ML estimates for known or invented materials (not calculations):

ZrNbGe2As2 (space group P4mm) was studied in ML-r²SCAN, where its shear modulus equals 85 GPa. Within ML-r2SCAN+U, V_{O}× in ilmenite-type CoMnO₃ (O-rich regime) is found to have a defect formation energy of 3.71 eV. The (301) surface of Ga3AuSe (space group I4/mcm) was studied in ML-r2SCAN+rVV10, where its surface energy equals 0.61 J/m². Within ML-r2SCAN+U, Li₂Co₂Si₂Ni₂O₉ (space group P4̄b2) is found to have a bulk modulus of 132 GPa. LaTh₃Mn₃₆BPt₂ (space group P3) was studied in ML-r²SCAN, where its energy of formation equals -0.09 eV per atom. an intermetallic Pd₇ZnHf₂(221) slab (space group Cm) was studied in ML-r²SCAN, where its work function equals 4.54 eV. A dilute S impurity in Bi (space group R3̄m) was studied in ML-r2SCAN+rVV10, where its heat of solution from its element equals 0.30 eV. Rb₃LaAs₂ (rubidium lanthanum arsenide) (space group Ibam) was studied in ML-r2SCAN+rVV10, where its hole mass equals 1.04 m_e. Within ML-r2SCAN+rVV10, a film of CaS(100) on SnO₂(100) (remark: this method failed a lab check) is found to have a work of separation of 0.60 J/m². Within ML-r2SCAN+rVV10, Sr4AsPBr2 (space group P2/m) is found to have a hole mass of 1.99 m_e. Within ML-HSE, C₁₂H₁₁N₃ (space group P2₁) is found to have a predicted band gap of 3.60 eV. Within ML-HSE, amorphous Te₀.₈₄Ga₀.₀₇Ge₀.₀₅Sb₀.₀₄ (remark: a learned potential made the glass) is found to have a predicted gap without tail states of 1.17 eV. Within ML-r²SCAN, BaLiCaSi₃ (barium lithium calcium silicide) (space group Fmmm) is found to have a plasma frequency of 1.12 eV. amorphous Zr61Hf30Cu9 oxide was studied in ML-r²SCAN (remark: a learned potential made the glass), where its static dielectric constant equals 22.2. Within ML-r2SCAN+rVV10, amorphous Sc₀.₉₁Zr₀.₀₉Ox (remark: a learned potential made the glass) is found to have a formation energy of -3.76 eV/atom.